Rough figures, taken from calculations and perturbed at random

Ge (Fd-3m), Na in interstitial configuration with charge +1, diamond-cubic | approximate r2SCAN | migration barrier (in all three dimensions) 0.85 eV